{"formula": "C2H8ONI", "sg": "P-1", "xc": "ML-r²SCAN+rVV10 and r²SCAN", "α_h": 6.1}
{"formula": "PbBAsS4", "sg": "P21/c", "xc": "ML-r²SCAN+rVV10 and r²SCAN", "α_h": 2.93}
{"formula": "Rb3SmCl6", "sg": "R-3", "xc": "ML-r²SCAN+rVV10 and r²SCAN", "α_h": 15.4}
{"formula": "RaAg2MgV2O8", "sg": "P-3", "xc": "ML-DFT-r2SCAN", "α_h": 7.0}
{"formula": "Li2Zr2Ge2S7", "sg": "Cmc21", "xc": "ML-r²SCAN+rVV10 and r²SCAN", "α_h": 1.45}
{"formula": "CaTeO4 (calcium tellurate)", "sg": "P1", "xc": "ML-DFT-r2SCAN", "α_h": 8.2}
{"formula": "NASICON-type NZP", "xc": "ML-DFT-r2SCAN", "α_h": 5.2}
{"formula": "Si2GeS4", "sg": "I222", "xc": "ML-r²SCAN+rVV10 and r²SCAN", "α_h": 1.55}
{"formula": "CdPt(BO3)2", "sg": "R-3", "xc": "ML-DFT-r2SCAN", "α_h": 2.23}
{"formula": "ZnMg2P2", "sg": "P-3m1", "xc": "ML-DFT-r2SCAN", "α_h": 0.93}
{"formula": "BiSc2NbO8", "sg": "Cmmm", "xc": "ML-DFT-r2SCAN", "α_h": 3.07}
{"formula": "BaNa2MgV2O8", "sg": "P-3", "xc": "ML-DFT-r2SCAN", "α_h": 8.4}